Fe6Zn2Cu [C2/m], neutral vacancy on the iron sublattice, Fe-rich chemical potentials by ML-r²SCAN => formation energy 1.29 eV
Sb21P2B6 [Fm-3m], neutral vacancy on the phosphorus sublattice, P-rich chemical potentials by ML-r²SCAN => formation energy 1.08 eV
Y4Co3C5 [C2/m], neutral Y vacancy, Y-rich by ML-r²SCAN => formation energy 3.96 eV
Li2ZrGeO4 [Pmn21], neutral O vacancy, O-rich by ML-r2SCAN+U => formation energy 5.52 eV
Sr2LaAl14Si7Rh9 [C2], neutral vacancy on the lanthanum sublattice, La-rich chemical potentials by ML-r2SCAN+rVV10 => formation energy 4.32 eV
Ra8YLuCu2S6 [P4/nmm], neutral S vacancy, S-rich by ML-r²SCAN => formation energy 5.19 eV
Sc2S3 [Cc], neutral vacancy on the sulfur sublattice, S-rich chemical potentials by ML-r2SCANh => formation energy 4.01 eV
CeBiHf10O24 [P1], neutral vacancy on the oxygen sublattice, O-rich chemical potentials by ML-HSE => formation energy 1.39 eV
Mg6Cu2Ni3PdAu6 [Imm2], neutral Cu vacancy, Cu-rich by ML-r²SCAN => formation energy 0.54 eV
ordered ZrGe0.75Si0.25 [P21/m], neutral vacancy on the zirconium sublattice, Zr-rich chemical potentials by ML-r²SCAN => formation energy 3.05 eV
La2Pt3Ga4Sn [P-4m2], neutral vacancy on the lanthanum sublattice, La-rich chemical potentials by ML-r²SCAN => formation energy 4.31 eV
ThNb3Pt [Cmmm], neutral vacancy on the niobium sublattice, Nb-rich chemical potentials by ML-r²SCAN => formation energy 2.14 eV
Sc6Mg23P [Fm-3m], neutral Mg vacancy, Mg-rich by ML-r²SCAN => formation energy 0.89 eV
Mn3Re4 [P4/mmm], neutral vacancy on the manganese sublattice, Mn-rich chemical potentials by ML-r²SCAN => formation energy 2.13 eV
C7H8ClN3O4 [Cc], neutral vacancy on the carbon sublattice, C-rich chemical potentials by ML-r²SCAN => formation energy 0.39 eV
Nb2TeSe2 [P21/m], neutral vacancy on the selenium sublattice, Se-rich chemical potentials by ML-r²SCAN => formation energy 3.18 eV